At the ML-r²SCAN level, tetragonal strontium palladium rhodium germanide SrPdRhGe2 (space group I-4m2) shows a plasma frequency of 4.3 eV.
At the ML-r2SCAN with HSE06 band edges level, a substitutional C impurity at the P site in rhombohedral HgGa4P4Se (space group R3m) (Δμ at the growth limit of lowest defect ΔH_f) (remark: further charges may be stable) shows a formation energy with the Fermi level at midgap of 2.2 eV.
At the ML-r2SCAN+rVV10 level, tetragonal barium ruthenium tin phosphide BaRuSnP (space group P4/nmm) shows an estimated E_gap of 0.0 eV.
At the ML-r2SCAN+rVV10 level, monoclinic Si13H26C13N10O2 (space group C2/c) shows an electron effective mass of 1.9 m0.
At the ML-r2SCAN+rVV10 level, a neutral W vacancy in WS2 (space group P63/mmc) (W-rich) shows a defect formation energy of 6.8 eV.
According to ML-r2SCAN+rVV10 with HSE06 band edges, Au(001) bonded to AlPO4(10−12) (berlinite structure) has a Φ_Bn of 3.3 eV.
According to ML-HSE, monoclinic Y4PtSe2S (space group P2/m) has an estimated E_gap of 0.0 eV.
According to an ML model of the study of adsorption in HSE06+D4 (starting from r2SCAN+rVV10's structures), trigonal Hf3GaCN(0001) (space group P-3m1) has an adsorption energy E_ads of CO calculated using HSE06 with the D4 dispersion correction of -3.3 eV.
According to ML-r2SCAN+rVV10, amorphous Sb58Ge24Si18 oxide (remark: a learned potential made the glass) has a Young's modulus E of 62 GPa.
At the ML-r²SCAN level, Tb2SnSO2F4 (space group P-4b2) (at 300 K) shows a lattice contribution to thermal conductivity in the isotopically pure limit of 3 W/m-K.
At the ML-r2SCAN+rVV10 level, tetragonal silver copper platinum sulfide AgCuPtS2 (space group P-4m2) shows a bulk modulus K of 105 GPa.
According to ML-r²SCAN, trigonal Th3B3N (space group P-3m1) has a ΔH_f of -0.8 eV per atom.